AlBiTeO6 [P312] was studied in ML-r²SCAN shifted to the HSE06 gap, where its direct-transition absorption onset at α = 10 × 10⁴ cm⁻¹ equals 4.45 eV.
Within ML-r²SCAN+rVV10 shifted to the HSE06 gap, C7H5Cl2NS [P2_1/c] is found to have a direct-transition absorption onset at α = 10 × 10⁴ cm⁻¹ of 4.22 eV.
Within ML-r²SCAN shifted to the HSE06 gap, Ti(SnO3)2 [P2_1/c] is found to have a direct-transition absorption onset at α = 10 × 10⁴ cm⁻¹ of 4.78 eV.
Within ML-r²SCAN+rVV10 shifted to the HSE06 gap, Ra6Li4Ag2As3P3 [Aea2] is found to have a direct-transition absorption onset at α = 10 × 10⁴ cm⁻¹ of 1.97 eV.